Surrogate-model predictions

## β-Ga2O3 (space group C2/m), As on Ga's site next to Ti on Ga's site
ML-predicted hybrid DFT (HSE06) results
binding energy (positive if they attract) (As_Ga(0) + Ti_Ga(+1) → As_Ga–Ti_Ga(+1)): 0.17 eV

## θ-Al2O3 (space group C2/m), Si on Al's site next to interstitial Be
ML-predicted hybrid DFT (HSE06) results
remark: shallow levels aren't counted
transition level above valence band (+3/+1): 4.15 eV

## baddeleyite-type HfO2, La_Hf-Si_O associate
ML-estimated hybrid DFT (HSE06) results
binding energy (positive if they attract) (La_Hf(-1) + Si_O(+1) → La_Hf–Si_O(0)): 1.06 eV

## 4H-SiC, Mg_Si-Cu_i associate
ML-predicted hybrid DFT (HSE06) results
binding energy (positive if they attract) (Mg_Si(0) + Cu_i(+1) → Mg_Si–Cu_i(+1)): 0.92 eV

## rock-salt TaC, diffusion of the Re_Ta-V_Ta complex
ML-predicted DFT (r2SCAN) results
migration barrier: 4.91 eV

## zinc-blende ZnTe, diffusion of the I_Te-V_Te complex, 1+ charge state
ML-predicted hybrid DFT (HSE06) results
migration barrier: 2.06 eV

## molybdenite (MoS2) (space group P63/mmc, No. 194), Sr_Mo-Cu_i associate
surrogate hybrid DFT (HSE06) results
binding energy (positive if they attract) (between neutral defects): 1.66 eV

## quartz (SiO2) (space group P3221, No. 154), As_Si-Si_O associate
ML-hybrid DFT (HSE06) results
remark: shallow levels aren't counted
transition level above valence band (+1/0): 3.67 eV

## zinc-blende GaAs, V_As-Na_i associate
ML-hybrid DFT (HSE06) results
binding energy (positive if they attract) (between neutral defects): 1.55 eV

## β-Si3N4 (space group P63/m), Be on Si's site next to S on N's site
ML-hybrid DFT (HSE06) results
remark: shallow levels aren't counted
transition level above valence band (+1/0): 0.5 eV

## zinc-blende ZnSe, F_Se-K_i associate
estimated hybrid DFT (HSE06) results
binding energy (positive if they attract) (F_Se(-1) + K_i(+1) → F_Se–K_i(0)): 0.89 eV

## zinc-blende SiGe (space group F-43m), As on Si's site next to interstitial Ni, an ordered alloy
ML-estimated hybrid DFT (HSE06) results
remark: shallow levels aren't counted
transition level above valence band (+1/0): 1.02 eV